Crystal, Symmetry, Case, Functional, Remark, Result
Sb3Sn, #194, (10-11) slab, an ML model of the study of adsorption in HSE06+D4 (starting from r2SCAN's structures), -, adsorption energy of H by HSE06+D4 0.11 eV
L12 NbIr3(100) on a β-Lu2Si2O7(110) substrate, -, -, ML-r2SCAN+rVV10 with HSE06 band edges, this method failed a lab check, electron barrier 2.10 eV
Zn2ScBa3, #123, -, ML-r2SCAN, -, estimated band gap 0.00 eV
Pd4Ga8Al7Sc7Zr7, #5, -, ML-r2SCAN, -, bulk modulus 110 GPa
monoclinic Al2O3(100)/monoclinic BiVO4(010) interface, -, -, ML-r2SCAN+rVV10 with HSE06 band edges, -, valence offset (film less substrate) -0.11 eV
"β-(AlxGa1−x)2O3 (x = 0.25)/β-(AlxGa1−x)2O3 (x = 0.625) heterojunction, (−201) orientation, at the in-plane lattice constant of β-Lu2O3", -, -, an ML model of a dielectric-dependent hybrid + spin-orbit coupling, this method failed a lab check, hole barrier from the first layer into the second 0.25 eV
Bi2RhY, #129, -, ML-r2SCAN+rVV10, -, plasma frequency 4.59 eV
orthorhombic NiGe(011) on a cubic BP(100) substrate, -, -, ML-r2SCAN+rVV10 with HSE06 band edges, this method failed a lab check, electron barrier 1.29 eV